Surrogate-model predictions

Formula	Space group	System	Theory	Remark	Result
corundum (aluminium oxide)	-	pair made of a Ge-on-Al substitution and a Sn-on-Al substitution	estimated HSE06	shallow levels aren't counted	trap level Et − Ev (0/2-) 6.16 eV
polar orthorhombic hafnium dioxide	Pca21	pair made of a C-on-O substitution and a S-on-O substitution	ML-predicted HSE06	shallow levels aren't counted	trap level Et − Ev (8+/6+) 0.84 eV